These calculated values have been blurred a little, so none is exact.

The entry for vacancy-assisted diffusion of substitutional Mg on Ta sites in Ta (Im$\bar{3}$m, #229, bcc) records the approximate r2SCAN energy required to form a vacancy as about 2.84 eV.
In the case of vacancy-assisted diffusion of substitutional Re on W sites in W (remark: The final single points moved r2SCAN's barrier by +0.27 eV, so it depends on the k-points, or on which electronic state a run finds), the energy required to form a vacancy from approximate r2SCAN is about 3.92 eV.
This section concerns vacancy-assisted diffusion of substitutional Ti on Mo sites in Mo, whose energy required to form a vacancy in approximate r2SCAN is about 2.50 eV.
Within approximate r2SCAN, the energy required to form a vacancy for Al migration by the vacancy mechanism in Rh (Fm-3m, fcc, on Rh's site, paired with a vacancy of Rh) comes to about 1.8 eV.
Approximate r2SCAN energy required to form a vacancy for vacancy-assisted diffusion of substitutional vanadium on Au sites in Au: about 0.7 eV.
